Surrogate-model predictions

[estimated HSE06] SiGe in F-43m, interstitial Sn atoms in the +1 charge state, ordered zinc-blende: kinetic barrier to long-range diffusion = 1.48 eV
[ML-predicted HSE06] zinc-blende ZnTe, Y replacing a Zn atom next to a vacant Te site: pair binding energy at total charge -1 = 0.94 eV
[surrogate HSE06] wurtzite ZnO, Ge at a Zn site beside As at a Zn site (remark: shallow levels aren't counted): thermodynamic charge transition level (+2/+1) from the valence band = 2.05 eV
[ML-estimated r2SCAN] GeO2, interstitial Fe atom in charge state 0, α-quartz: migration barrier = 0.39 eV